Properties predicted by machine learning for possibly hypothetical materials.

| Compound | Functional | Remark | Barrier height ΦBn [eV] |
|---|---|---|---|
| Bi2Te3(0001) with a Ru(10-10) overlayer | ML-r2SCAN+rVV10 with HSE06 band edges | this method failed a lab check | -0.57 |